| Formula | Space group | System | Functional | Remark | Result |
|---|---|---|---|---|---|
| In1 Ni2 U2 | P4/mbm | - | ML-r2SCAN | - | plasma frequency ω_p 1.95 eV |
| Ba1 Mg1 Sn3 | I-4m2 | tin–magnesium anti-site defect pair, charge: 0 | ML-r2SCAN | - | formation energy of a pair of neighbouring anti-site defects 0.33 eV |
| Mg1 O6 Ru2 | P-31m | - | ML-r2SCAN | - | ΔE_f -1.49 eV atom⁻¹ |
| C8 Ge1 Si7 | P1 | - | ML-r2SCAN | - | incompressibility 221 GPa |
| bcc W | - | Nb as a dilute alloying solute | ML-r2SCAN | - | enthalpy of solution from the pure element -0.31 eV |
| Cl1 Dy1 S1(211) surface | F-43m | - | ML-r2SCAN | - | surface energy 0.55 J m⁻² |
| Hf1 N1 Si1 | P3m1 | - | ML-r2SCAN | - | predicted E_g 0.00 eV |
| Hf3 Ir6 Ti4 Zn3 | C222 | - | ML-r2SCAN | - | plasma frequency ω_p 2.30 eV |
| FeSeO4 | Imma | - | ML-r2SCAN | without LO-TO splitting | highest optical phonon frequency at Γ 893 1/cm |
| orthorhombic ScAlN2(110) [wurtzite (10-10)]/cubic PbS(110) junction | - | - | ML-r2SCAN+rVV10 with HSE06 band edges | - | VBM of the film relative to the substrate -1.35 eV |
| Sc5SbTe5 | C2/m | - | ML-r2SCAN | - | ΔE_f -1.36 eV atom⁻¹ |
| BaSrZn2Te2Cl2 | P4mm | - | ML-r2SCAN | - | electronic part of the relative permittivity (ε_el) 5.91 |